Output of a DFT surrogate for materials that may not exist:

ML-r2SCAN predicts that Al8Fe3Ga2W2Zn (space group No. 11) has an estimated energy gap of 0.00 eV.
ML-r2SCAN predicts that CoAl on amorphous SiO2 (remark: a learned potential made the glass; this method failed a lab check) has an EWF of 4.05 eV.